Values estimated by a neural network (not simulated directly):

| Compound | Space group | Case | Functional | Remark | Result |
|---|---|---|---|---|---|
| GaN covered by amorphous Si0.8Dy0.2O1.16N0.5 | - | - | ML-r2SCAN with hybrid band edges | a learned potential made the glass; this method failed a lab check; 4f levels left out | electron barrier 2.9 eV |
| Sc4Fe2Au | R-3m, #166 | - | ML-r²SCAN | - | plasma frequency 2.4 eV |
| amorphous Si71Ca29 oxynitride with 59% N | - | - | ML-r2SCAN+rVV10 | a learned potential made the glass | density 2.9 g/cm³ |
| Ba3MnTi2O9 | P63mc | at 300 K | ML-r2SCAN+U | - | isotopically pure lattice thermal conductivity 5 W/(m K) |